Calculated results with some random noise added

Formula	Space group	System	Method	Remark	Result
monoclinic HfO2	-	complex formed by barium on the hafnium site and tungsten on the hafnium site	approximate HSE06	the host may rearrange around Ba_Hf–W_Hf(+2); the host may rearrange around Ba_Hf(0)	binding energy (positive if they attract) (Ba_Hf(0) + W_Hf(+2) → Ba_Hf–W_Hf(+2)) -0.35 eV
α-quartz SiO2	P3221, #154	complex formed by hafnium on the silicon site and a potassium interstitial defect	approximate HSE06	-	binding energy (positive if they attract) (Hf_Si(0) + K_i(+1) → Hf_Si–K_i(+1)) 0.31 eV